Learned estimates of DFT results for known or invented materials (not calculations):

Formula; Method; Remark; Wetting angle [degrees]
Pb(111)/B-terminated aluminium diboride-type TiB₂(0001) interface; ML-r²SCAN+rVV10; this method failed a lab check; 0
Ir(001)/rhombohedral trifluoride-type AlF₃(10−10) interface; ML-r²SCAN+rVV10; this method failed a lab check; 153